Machine-learning estimates, not calculations

Within ML-HSE06, vacancy-assisted diffusion of substitutional gallium on oxygen sites in wurtzite BeO (space group P6₃mc) (q=-1) is found to have a migration barrier of 4.78 eV.